ML-r²SCAN+rVV10 shifted to the HSE06 gap gives KNa$_3$Cd$_2$In$_3$Cl$_{11}$ (No. 35) a birefringence (λ = 589 nm) of 0.030.
ML-r²SCAN shifted to the HSE06 gap predicts that K$_2$Sr$_2$NpTe$_6$ (No. 12) has a birefringence (λ = 589 nm) of 0.48.
ML-r²SCAN+rVV10 shifted to the HSE06 gap predicts that Sr$_2$PoS (No. 148) has a birefringence (λ = 589 nm) of 0.029.
ML-r²SCAN+rVV10 shifted to the HSE06 gap gives CsNaTiSe3 (Cmcm) a birefringence (λ = 589 nm) of 0.67.
ML-r²SCAN+rVV10 shifted to the HSE06 gap predicts that Te(IO$_3$)$_4$ (No. 86) has a birefringence (λ = 589 nm) of 0.208.
ML-r²SCAN+U shifted to the HSE06 gap predicts that Cs$_2$MoF$_6$ (No. 164) has a birefringence (λ = 589 nm) of 0.0227.
ML-r²SCAN+rVV10 shifted to the HSE06 gap predicts that PbCdBr$_4$ (No. 13) has a birefringence (λ = 589 nm) of 0.051.
ML-r²SCAN+rVV10 shifted to the HSE06 gap gives AlOF (No. 29) a birefringence (λ = 589 nm) of 0.0184.
ML-r²SCAN shifted to the HSE06 gap gives KAgBe$_2$F$_6$ (No. 15) a birefringence (λ = 589 nm) of 0.0084.
ML-r²SCAN shifted to the HSE06 gap gives LaMnS$_2$Br (No. 62) a birefringence (λ = 589 nm) of 0.114.
ML-r²SCAN shifted to the HSE06 gap predicts that Sr$_2$PdHf$_2$O$_8$ (No. 148) has a birefringence (λ = 589 nm) of 0.088.
ML-r²SCAN+rVV10 shifted to the HSE06 gap gives Ba2FeAuS5 (P1) a birefringence (λ = 589 nm) of 0.73.
ML-r²SCAN+U+rVV10 shifted to the HSE06 gap gives PtNiBr6 (P-31m) a birefringence (λ = 589 nm) of 0.206.
ML-r²SCAN+rVV10 shifted to the HSE06 gap gives BaLiAuGeSe4 (C2) a birefringence (λ = 589 nm) of 0.26.
ML-r²SCAN shifted to the HSE06 gap+SOC predicts that C10H13BaF2O2 (P-1) has a birefringence (λ = 589 nm) of 0.158.
ML-r²SCAN+rVV10 shifted to the HSE06 gap predicts that CdHF (No. 166) has a birefringence (λ = 589 nm) of 0.167.
ML-r²SCAN shifted to the HSE06 gap predicts that KRbPtF$_6$ (No. 163) has a birefringence (λ = 589 nm) of 0.0146.
ML-r²SCAN shifted to the HSE06 gap gives KBa(BH4)3 (P21212) a birefringence (λ = 589 nm) of 0.0059.
ML-r²SCAN+U shifted to the HSE06 gap gives Rb$_4$BiMnO$_6$ (No. 5) a birefringence (λ = 589 nm) of 0.189.
ML-r²SCAN+rVV10 shifted to the HSE06 gap gives Ac2TeS2 (P-3m1) a birefringence (λ = 589 nm) of 0.025.
ML-r²SCAN+rVV10 shifted to the HSE06 gap predicts that InTlCdCl$_6$ (No. 149) has a birefringence (λ = 589 nm) of 0.0101.
ML-r²SCAN+U shifted to the HSE06 gap gives SrCa$_7$Ba$_5$Ti$_3$O$_{22}$ (No. 1) a birefringence (λ = 589 nm) of 0.055.
ML-r²SCAN shifted to the HSE06 gap gives Hf$_3$AsN$_3$ (No. 2) a birefringence (λ = 589 nm) of 0.63.
ML-r²SCAN shifted to the HSE06 gap predicts that Ra$_2$CaWO$_6$ (No. 12) has a birefringence (λ = 589 nm) of 0.0059.
ML-r²SCAN+U+rVV10 shifted to the HSE06 gap predicts that CsMn$_2$VCl$_8$ (No. 147) has a birefringence (λ = 589 nm) of 0.0249.
ML-r²SCAN+rVV10 shifted to the HSE06 gap gives NaSrYV3S3Br9 (P-31c) a birefringence (λ = 589 nm) of 0.222.
ML-r²SCAN shifted to the HSE06 gap gives RhCl2F (R-3) a birefringence (λ = 589 nm) of 0.196.
ML-r²SCAN+rVV10 shifted to the HSE06 gap gives C$_{10}$Cs$_{10}$Cl$_2$N$_6$O (No. 2) a birefringence (λ = 589 nm) of 0.076.
ML-r²SCAN+rVV10 shifted to the HSE06 gap gives Mg4ZnS5 (I4/mmm) a birefringence (λ = 589 nm) of 0.0055.
ML-r²SCAN shifted to the HSE06 gap gives CsAgHfS$_3$ (No. 11) a birefringence (λ = 589 nm) of 0.28.
ML-r²SCAN+rVV10 shifted to the HSE06 gap predicts that Y$_3$AlTe$_6$ (No. 36) has a birefringence (λ = 589 nm) of 0.147.
ML-r²SCAN+rVV10 shifted to the HSE06 gap gives CsPbVSe$_4$ (No. 2) a birefringence (λ = 589 nm) of 0.60.